Compound; Space group; Method; Average elastic wave velocity vm [km s⁻¹]
LiF; Pnma, No. 62; ML-r2SCAN meta-GGA; 4.31